Within ML-r²SCAN+rVV10, orthorhombic K3Cu5Se5 (Cmcm) is found to have a shear modulus of 14 GPa. Within ML-r2SCAN, monoclinic Tb9Lu16Re3Se21O22 (Cm) is found to have a shear modulus of 50 GPa. Within ML-r²SCAN+rVV10, CaAl2Bi3SbRu2 (P-3m1) is found to have a shear modulus of 32 GPa. Within ML-r2SCAN, orthorhombic BaTi12S16 (Immm) is found to have a shear modulus of 59 GPa. triclinic FeSn6Hg4Ru (P-1) was studied in ML-r2SCAN, where its shear modulus equals 19 GPa. orthorhombic Sr2CaWO6 (Fmm2) was studied in ML-PBEsol, where its shear modulus equals 56 GPa. Within ML-r2SCAN, monoclinic Sc2SnNi (C2/m) is found to have a shear modulus of 38 GPa. Within ML-r2SCAN, monoclinic La2WGe2 (Cm) is found to have a shear modulus of 43 GPa. Within ML-r²SCAN+D4, monoclinic Sc8Sb2TeSeI8 (P2/m) is found to have a shear modulus of 15 GPa. monoclinic BaH2Te2O8 (C2/c) was studied in ML-r2SCAN, where its shear modulus equals 21 GPa. hexagonal NdLaAu4 (P6/mmm) was studied in ML-r2SCAN, where its shear modulus equals 18 GPa. tetragonal BaIr8P4 (I4/m) was studied in ML-r2SCAN, where its shear modulus equals 85 GPa. Within ML-r2SCAN, orthorhombic Ho3Cu6Sn5 (Immm) is found to have a shear modulus of 53 GPa. Within ML-PBEsol, rhombohedral tricobalt boride (R-3c) is found to have a shear modulus of 89 GPa. Within ML-r2SCAN, orthorhombic Li3SiC (Cmcm) is found to have a shear modulus of 45 GPa. tetragonal KScOF2 (P4/mmm) was studied in ML-r2SCAN, where its shear modulus equals 63 GPa. Within ML-PBEsol, tetragonal Mn3Si6Tc9RuW2 (I4/mmm) is found to have a shear modulus of 131 GPa. orthorhombic ScOsH5 (Cmcm) was studied in ML-r2SCAN, where its shear modulus equals 57 GPa. Ba3Sn5Ge2Pt3 (Pbam) was studied in ML-r2SCAN, where its shear modulus equals 32 GPa. Within ML-PBEsol, SrTaC2 (R-3m) is found to have a shear modulus of 90 GPa. Within ML-r2SCAN, Y3LuO6 (P-1) is found to have a shear modulus of 69 GPa. monoclinic Y6AlTe5 (C2/m) was studied in ML-r²SCAN+rVV10, where its shear modulus equals 35 GPa. SrRh6Si3As (P-6m2) was studied in ML-r2SCAN, where its shear modulus equals 89 GPa. Within ML-r2SCAN, orthorhombic Sc4CuAu3 (Pmmm) is found to have a shear modulus of 42 GPa.